Surrogate-model predictions

| formula | functional | remark | work of separation [J/m²] |
|---|---|---|---|
| I4/mcm V5Si3(110) on Pm-3m YZn(100) | surrogate r²SCAN+rVV10 | - | 3.41 |
| Cu(111) on a Mo-terminated SrMoO3(001) substrate | surrogate r²SCAN+rVV10 | this method has passed no lab check, and failed one on pairs that react | 1.66 |
| tetragonal Mo2B(001) on a kesterite Cu2ZnSnS4(100) substrate | surrogate r²SCAN+rVV10 | this method failed a lab check: work of separation | 3.09 |
| tetragonal TiAl(110) on an orthorhombic Pt3Ge2(001) substrate | surrogate r²SCAN+rVV10 | - | 2.99 |
| fcc Cu(111) on a trigonal Co2AlSi2(11-20) substrate | surrogate r²SCAN+rVV10 | - | 3.19 |
| CuZn(110) on a PtCoO2(01−12) substrate | surrogate r²SCAN+rVV10 | this method has passed no lab check, and failed one on pairs that react | 2.33 |
| tetragonal Nb4N5(100) on a β-MoTe2(001) substrate | surrogate r²SCAN+rVV10 | - | 0.9 |
| R-3m Ti8C5(01-12) on Pnma Cr3C2(001) | surrogate r²SCAN+rVV10 | - | 3.99 |
| P-421m BaSe3(100) on P-3m1 BaMg2Bi2(0001) | surrogate r²SCAN+rVV10 | - | 0.78 |
| I4/mmm HfH2(112) on P42/mnm RuO2(110) | surrogate r²SCAN+rVV10 | - | 3.93 |
| I4/mcm BaTe2(101) on R-3m RbTmS2(0001) | surrogate r²SCAN+rVV10 | - | 0.41 |
| P4/mbm Hf3Si2(110) on Immm Nb3B4(101) | surrogate r²SCAN+rVV10 | - | 4.73 |
| tetragonal TaP(101) on a tetragonal Mo3B2(100) substrate | surrogate r²SCAN+rVV10 | - | 3.98 |
| cubic NiAl(111) on a chalcopyrite CaGeN2(110) substrate | surrogate r²SCAN+rVV10 | this method failed a lab check: work of separation | 2.23 |
| tetragonal Mn3Ga(001) on a cubic GeTe(100) substrate | surrogate r²SCAN+rVV10 | this method failed a lab check: work of separation | 2.2 |
| Al3Sc(111) on Si-ended V3Si(111) (A15 structure) | surrogate r²SCAN+rVV10 | this method has passed no lab check, and failed one on pairs that react | 2.88 |
| orthorhombic Ag2GeS3(100) on a tetragonal CuAlS2(101) substrate | surrogate r²SCAN+rVV10 | - | 0.43 |
| cubic BaSnO3(100) on an orthorhombic BiInO3(010) substrate | surrogate r²SCAN+rVV10 | - | 1.43 |
| trigonal SiTe2(10-10) on a cubic LiI(111) substrate | surrogate r²SCAN+rVV10 | this method failed a lab check: work of separation | 0.23 |
| P-4m2 HgCdTe2(001) [zincblende (100)] on P213 RuSi(100) | surrogate r²SCAN+rVV10 | - | 1.22 |
| cubic Fe(110) on a B2 TiRe(111) substrate | surrogate r²SCAN+rVV10 | - | 4.41 |
| rhombohedral Bi2Te2Se(0001) on an orthorhombic BaCu2Se2(101) substrate | surrogate r²SCAN+rVV10 | - | 0.37 |
| rhombohedral Y2C(0001) on an orthorhombic Pd2B(010) substrate | surrogate r²SCAN+rVV10 | - | 3.09 |
| tetragonal Nb4O5(201) on a cubic LaPb3(111) substrate | surrogate r²SCAN+rVV10 | - | 1.46 |